Estimates, from a fitted model

Columns: ML-estimated melting point [K]; ML-estimated linear thermal expansion coefficient [×10⁻⁶ K⁻¹]
TlAgICl: 665, 27.6
PtAs: 1155, 10.7
Li4CrF4: 1097, 25.8
ScAs3F18: 357, 25.3
GdNiGePt: 1611, 12.1
Li5Ag2: 625, 33.3
SmMn2: 1318, 14.8
CoTeRh2: 1382, 12.5
I6PrRb3: 882, 35.5
SrIn (space group Pm-3m, No. 221): 1148, 20.8
SrNi2: 1239, 15.5
Ti0.1Hf0.9C0.94 (space group Fm-3m, No. 225): 3828, 7.3
MnGaSbTe4: 926, 14.1
Nd2Se2O: 1828, 11.8
Pr26Ga9Ru8: 1032, 12.7
CeCr3: 1458, 9.5
Lu0.89Ho0.11: 1767, 9.7
indium trichloride (InCl3): 681, 29.6
platinic bromide (PtBr4): 510, 29.3
CaIn11: 535, 25.2
tellurium disulfide (TeS2) (space group Imma, No. 74): 583, 24.6
PrPt2F11: 761, 18.9
KSm5O8: 2321, 11.3
Tl2Sn(SbSe3)2: 746, 16.6
SbCl2: 472, 29.5
CsBa4Mg3F15: 1218, 21.2
Na8PbO6: 1230, 24.3
hafnium disulfate (Hf(SO4)2): 1112, 9.5
Li4H4Ru: 855, 26.9
K2SiCl2O8: 648, 40.8
Cs9K2Ca2Nd3I24: 940, 36.1
YN2: 1886, 10.1